# Predictions of a model fitted to DFT (not simulated directly)

B1 Pb1 S3 Tl1 [#198] | ML-hybrid DFT (HSE06) | estimated energy band gap: 2.85 eV
Mn-Co-Pt compound Mn$_4$Co$_3$Pt [#47] | ML-DFT (r2SCAN) | estimated energy band gap: 0.00 eV
amorphous Sb47Te35Ge18 oxide | ML-r2SCAN+rVV10 (remark: a learned potential made the glass) | Young's modulus: 60 GPa
Cs2PdO2 [Immm], (001) surface | ML-DFT (r2SCAN) | valence band maximum below the vacuum level: 1.26 eV
amorphous Hf69Fe16Ta15 oxide | ML-r2SCAN+rVV10 (remark: a learned potential made the glass) | Young's modulus: 133 GPa
Ti$_2$InSnC (titanium indium tin carbide) [#156], (01$\bar{1}$1) slab | ML-DFT (r2SCAN) | surface formation energy: 1.22 J m-2
Ca-Hf-Bi compound CaHfBi$_2$ [#160] | ML-r2SCAN+rVV10 | estimated energy band gap: 0.00 eV
In(101)/IrO$_2$(100) (rutile type) interface | ML-r2SCAN+rVV10 (remark: this method failed a lab check) | W$_{sep}$: 2.54 J m-2
Ag$_2$ZnIn$_2$S$_5$ (silver zinc indium sulfide) [#20] | ML-DFT (r2SCAN) | electronic dielectric permittivity ε$_{el}$ (r2SCAN meta-GGA): 6.41
In$_{0.4375}$Al$_{0.3125}$Ga$_{0.25}$As/In$_{0.3125}$Al$_{0.6875}$As$_{0.5625}$Sb$_{0.4375}$ heterostructure, coherently strained to (110)-oriented InP | ML-HSE06 + SOC (remark: this method failed a lab check) | valence band lineup (In$_{0.4375}$Al$_{0.3125}$Ga$_{0.25}$As measured from In$_{0.3125}$Al$_{0.6875}$As$_{0.5625}$Sb$_{0.4375}$): -0.36 eV
Ba2CoInO5 [P21] | ML-r2SCAN+U (remark: without LO-TO splitting) | highest optical phonon frequency at Γ: 686 cm-1
carbon [#194], dilute Mo impurity | ML-r2SCAN+rVV10 | solution energy relative to the elemental solute: 4.74 eV
As4 Fr1 I1 O6 [#164] | ML-r2SCAN+rVV10 | effective mass (holes): 0.98 m_e
DyTm3O6 [R3], neutral O vacancy, O-rich | ML-DFT (r2SCAN) | defect formation enthalpy ΔH$_f$: 7.20 eV
Ag4 Bi3 P8 Sb1 Se24 [#65] | ML-r2SCAN+rVV10 (remark: without LO-TO splitting) | highest optical phonon frequency at Γ: 467 cm-1
Cs$_5$RbPtTe$_2$ (cesium rubidium platinum telluride) [#38], (001) slab | ML-DFT (r2SCAN) | E$_{ad}$ of N using r²SCAN: 0.79 eV